Output of a DFT surrogate for possibly hypothetical materials (not first-principles results):

ML-r2SCAN meta-GGA run on triclinic W6Rh17Pt15Zn2Ca6 [P-1] finished: average interband ε₂ between 800 and 2500 nm = 54.3